ML-r2SCAN+rVV10 gives a-Ta2O5-Al2O3-MgO (32.8 mol% Al2O3 and 31.9 mol% MgO, balance Ta2O5) (remark: a learned potential made the glass) an energy of formation from the elements of -3.09 eV atom⁻¹.
ML-r2SCAN+rVV10 gives amorphous Nb2O5/La2O3-doped TiO2 (12.6 mol% Nb2O5 and 2.3 mol% La2O3) (remark: a learned potential made the glass) an energy of formation from the elements of -3.22 eV atom⁻¹.
ML-r2SCAN+rVV10 gives a-Ta2O5-SiO2-ZrO2 (34.1 mol% ZrO2 and 22 mol% Ta2O5, balance SiO2) (remark: a learned potential made the glass) an energy of formation from the elements of -3.15 eV atom⁻¹.
ML-r2SCAN+rVV10 gives amorphous Ti72Nb15Hf13 oxide (remark: a learned potential made the glass) an energy of formation from the elements of -3.29 eV atom⁻¹.
ML-r2SCAN+rVV10 gives a-Hf0.77Zr0.23OxNy (N/(N+O) = 0.6) (remark: a learned potential made the glass) an energy of formation from the elements of -2.49 eV atom⁻¹.
ML-r2SCAN+rVV10 predicts that a-BaO-HfO2 (33 mol% HfO2, balance BaO) (remark: a learned potential made the glass) has an energy of formation from the elements of -3.31 eV atom⁻¹.
ML-r2SCAN+rVV10 gives a-Ge24Sb8Se68 (remark: a learned potential made the glass) an energy of formation from the elements of -0.18 eV atom⁻¹.
ML-r2SCAN+rVV10 gives amorphous As35Sb31Te30Si4 (remark: a learned potential made the glass) an energy of formation from the elements of 0.08 eV atom⁻¹.
ML-r2SCAN+rVV10 gives a-ZrO2-BaO-SiO2 (36 mol% BaO and 6 mol% SiO2, balance ZrO2) (remark: a learned potential made the glass) an energy of formation from the elements of -3.51 eV atom⁻¹.
ML-r2SCAN+rVV10 predicts that amorphous Sr49Al40P11 oxide (remark: a learned potential made the glass) has an energy of formation from the elements of -3.22 eV atom⁻¹.
ML-r2SCAN+rVV10 predicts that amorphous In59Si23Ge18 oxide (remark: a learned potential made the glass) has an energy of formation from the elements of -2.06 eV atom⁻¹.
ML-r2SCAN+rVV10 predicts that a-Ge16Sb25Si20Te39 (remark: a learned potential made the glass) has an energy of formation from the elements of 0.08 eV atom⁻¹.
ML-r2SCAN+rVV10 predicts that amorphous Ge44Se33In23 (remark: a learned potential made the glass) has an energy of formation from the elements of -0.18 eV atom⁻¹.
ML-r²SCAN predicts that amorphous Ge15Si16Ti55Zr14 alloy (remark: a learned potential made the glass) has an energy of formation from the elements of -0.46 eV atom⁻¹.
ML-r²SCAN predicts that amorphous Fe78Co15B7 (remark: a learned potential made the glass) has an energy of formation from the elements of 0.08 eV atom⁻¹.
ML-r2SCAN+rVV10 predicts that a-Si0.71B0.21Ca0.08OxNy (N/(N+O) = 0.5) (remark: a learned potential made the glass) has an energy of formation from the elements of -1.91 eV atom⁻¹.
ML-r2SCAN+rVV10 predicts that amorphous Hf62Mg38 oxynitride with 5% N (remark: a learned potential made the glass) has an energy of formation from the elements of -3.38 eV atom⁻¹.
ML-r2SCAN+rVV10 predicts that a-As13Ge30S26Te31 (remark: a learned potential made the glass) has an energy of formation from the elements of -0.05 eV atom⁻¹.
ML-r2SCAN+rVV10 gives a-B2O3-MgO-SiO2 (31.8 mol% MgO and 16.7 mol% SiO2, balance B2O3) (remark: a learned potential made the glass) an energy of formation from the elements of -2.67 eV atom⁻¹.
ML-r2SCAN+rVV10 gives a-C68Cl22Ti10 (mass density 2.242 g cm⁻³) (remark: a learned potential made the glass) an energy of formation from the elements of -0.14 eV atom⁻¹.
ML-r2SCAN+rVV10 predicts that a-In21Se79 (remark: a learned potential made the glass) has an energy of formation from the elements of -0.24 eV atom⁻¹.
ML-r2SCAN+rVV10 gives a-Bi2O3-ZrO2-GeO2 (30.7 mol% Bi2O3 and 24.8 mol% GeO2, balance ZrO2) (remark: a learned potential made the glass) an energy of formation from the elements of -2.26 eV atom⁻¹.
ML-r2SCAN+rVV10 predicts that amorphous B94Ba6 oxide (remark: a learned potential made the glass) has an energy of formation from the elements of -2.62 eV atom⁻¹.
ML-r2SCAN+rVV10 gives a-Ga2O3-Nb2O5-SiO2 (27.7 mol% Ga2O3 and 26.2 mol% Nb2O5, balance SiO2) (remark: a learned potential made the glass) an energy of formation from the elements of -2.59 eV atom⁻¹.